Estimated by a model fitted to DFT

formula, case, method, result
monoclinic HfO2, Al replacing a Hf atom next to a Hf vacancy, ML-HSE06, fixed-charge binding energy for Al_Hf(-1) + v_Hf(-4) → Al_Hf–v_Hf(-5) -0.01 eV
zinc-blende GaAs, Re_Ga substitutional defect paired with C at an interstitial site at nearest-neighbour distance, ML-predicted HSE06, pair binding energy (Re_Ga(0) + C_i(-1) → Re_Ga–C_i(-1)) 0.98 eV
4H-SiC, -1 state of In_Si with a neighbouring V_Si, ML-r2SCAN, hopping barrier for long-range diffusion 4.91 eV
β-Si3N4, Ti on the Si sublattice and interstitial Mn on neighbouring sites, ML-estimated HSE06, energy gain upon Ti_Si(0) + Mn_i(+1) → Ti_Si–Mn_i(+1) 0.72 eV